R-3m KLuS2(10-14) on Pa-3 PtP2(100) was studied in ML-r2SCAN+rVV10 with HSE06 band edges, where its valence offset (film less substrate) equals -1.05 eV.